Estimates for ideal, clean interfaces

ML-estimated r2SCAN+rVV10 run on hexagonal Hf(0001) on L21 Co2FeAl(100) finished: work of interfacial separation = 5.5 J/m^2
ML-estimated r2SCAN+rVV10 run on Ag(111)/ZrO2(100) (polar orthorhombic hafnia structure) interface (remark: this method failed a lab check: a work of adhesion's change between two substrates) finished: work of separation (WoS) = 0.7 J/m^2
ML-estimated r2SCAN+rVV10 run on A15 Cr3Si(100) on L21 Co2FeGa(100) finished: work of interfacial separation = 4.6 J/m^2
ML-estimated r2SCAN+rVV10 run on Tl(0001)/B-terminated MoB2(0001) (rhombohedral MoB2 structure) interface (remark: this method has passed no lab check, and failed one on pairs that react) finished: work of separation (WoS) = 1.5 J/m^2
ML-estimated r2SCAN+rVV10 run on D8m V5Si3(110) on cubic RuSi(110) (remark: this method failed a lab check: work of separation) finished: work of interfacial separation = 4.4 J/m^2
ML-estimated r2SCAN+rVV10 run on rhombohedral Sb(0001) on cubic SiGe(110) (remark: this method failed a lab check: work of separation) finished: work of interfacial separation = 0.9 J/m^2
ML-estimated r2SCAN+rVV10 run on fcc Pd(100) on marcasite-type NiSb2(110) finished: work of interfacial separation = 3.6 J/m^2
ML-estimated r2SCAN+rVV10 run on P63/mmc La(0001) on Fd-3m Si(110) (remark: this method failed a lab check: work of separation) finished: work of interfacial separation = 2.9 J/m^2
ML-estimated r2SCAN+rVV10 run on F-43m AlSb(110) on R-3m CaCN2(01-12) finished: work of interfacial separation = 0.4 J/m^2
ML-estimated r2SCAN+rVV10 run on P63/mmc Nb2GaC(10-10) on F-43m ZnS(110) (remark: this method failed a lab check: work of separation) finished: work of interfacial separation = 0.8 J/m^2
ML-estimated r2SCAN+rVV10 run on orthorhombic Nb3B4(001) on monoclinic Ni3Sn4(100) finished: work of interfacial separation = 4 J/m^2
ML-estimated r2SCAN+rVV10 run on F-43m BeS(100) on R-3c IrF3(10-14) finished: work of interfacial separation = 2.9 J/m^2
ML-estimated r2SCAN+rVV10 run on cubic HoTl(111) on trigonal CaCd2Sb2(10-11) (remark: this method failed a lab check: work of separation) finished: work of interfacial separation = 1.4 J/m^2
ML-estimated r2SCAN+rVV10 run on hexagonal Ho(10-10) on wurtzite-derived Zn2PN3(100) (remark: this method failed a lab check: work of separation) finished: work of interfacial separation = 2.5 J/m^2
ML-estimated r2SCAN+rVV10 run on P6222 TaGe2(10-10) on Pm-3m HoRh(100) finished: work of interfacial separation = 3.9 J/m^2
ML-estimated r2SCAN+rVV10 run on cubic ZrO2(111) on rhombohedral RbHoO2(0001) finished: work of interfacial separation = 0.3 J/m^2
ML-estimated r2SCAN+rVV10 run on tetragonal TaP(103) on B20 PdGa(110) finished: work of interfacial separation = 2.3 J/m^2
ML-estimated r2SCAN+rVV10 run on I-42d CuGaTe2(110) on P21/m TiS3(001) finished: work of interfacial separation = 0.2 J/m^2
ML-estimated r2SCAN+rVV10 run on P42/nmc ZrO2(001) on R-3m NaN3(01-12) finished: work of interfacial separation = 0.7 J/m^2
ML-estimated r2SCAN+rVV10 run on orthorhombic Hf3AlN(010) on cubic FeRh(100) finished: work of interfacial separation = 4.2 J/m^2
ML-estimated r2SCAN+rVV10 run on hexagonal V2AlC(0001) on ferroelectric orthorhombic ZrO2(100) (remark: this method failed a lab check: work of separation) finished: work of interfacial separation = 2.8 J/m^2
ML-estimated r2SCAN+rVV10 run on bcc Cr(100) on trigonal InSiTe3(0001) (remark: this method failed a lab check: work of separation) finished: work of interfacial separation = 1.4 J/m^2
ML-estimated r2SCAN+rVV10 run on orthorhombic Ni3B(011) on orthorhombic BaNb2O6(010) (remark: this method failed a lab check: work of separation) finished: work of interfacial separation = 1.4 J/m^2
ML-estimated r2SCAN+rVV10 run on hcp Os(10-11) on tetragonal CuAl2(110) finished: work of interfacial separation = 4.8 J/m^2